Properties predicted by machine learning (not simulated directly):

| crystal | symmetry | theory | formation enthalpy [eV per atom] |
|---|---|---|---|
| orthorhombic CaHfTiS5 | Cmcm, orthorhombic | ML-r2SCAN meta-GGA | -1.80 |
| monoclinic Tl3YCl6 | C2, monoclinic | ML-r²SCAN+rVV10 | -1.80 |
| CeSnMo6H2 | Pnna | ML-r2SCAN meta-GGA | -0.11 |
| GdYAg2O4 | P-3m1 | ML-r²SCAN+U | -2.52 |
| orthorhombic Ca5In2As6 | Pbam, orthorhombic | ML-r²SCAN+rVV10 | -1.11 |
| orthorhombic NaNiPaSe3 | Cmcm, orthorhombic | ML-r2SCAN meta-GGA | -1.29 |
| MgZn7O8 | P-6m2 | ML-HSE06 hybrid DFT | -1.67 |
| hexagonal Pt5Ge3O | P63/mcm, hexagonal | ML-DFT (PBEsol) | -0.44 |